A fitted model's guesses for possibly hypothetical materials (not first-principles results):

K in Au at 750 K / ML-DFT-r2SCAN / GB segregation free energy -0.9 eV
solid solution of iodine in aluminum at a temperature of 550 K / ML-DFT-r2SCAN / GB segregation free energy -1.8 eV
solid solution of bromine in aluminum at a temperature of 400 K / ML-DFT-r2SCAN / GB segregation free energy -1.7 eV
solid solution of nitrogen in rhodium at a temperature of 450 K / ML-DFT-r2SCAN / GB segregation free energy -0.9 eV